ML estimates for known or invented materials (not simulated directly):

When Hf$_{0.31}$Te$_{0.26}$Ge$_{0.22}$Se$_{0.21}$ glass is calculated with ML-r2SCAN+rVV10 (remark: a learned potential made the glass), the elastic modulus (E) is 46.6 GPa. When Si$_{0.35}$H$_{0.26}$N$_{0.26}$Mo$_{0.13}$ glass (ρ = 2.124 g/cm³) is calculated with ML-DFT (r2SCAN) (remark: a learned potential made the glass), the low-frequency dielectric constant is 8.9. We ran ML-hybrid DFT (HSE06) on Hg$_{2}$SeBr$_{2}$ (P$\bar{3}$m1) and found that its predicted energy gap is 2.06 eV. We ran ML-r2SCAN with HSE06 band edges on N$_\text{O}$ in Al$_{4}$ZnSr$_{3}$O$_{10}$ (Pca2$_{1}$) (remark: further charges may be stable) and found that its (+/0) level relative to the valence band maximum is 0.83 eV.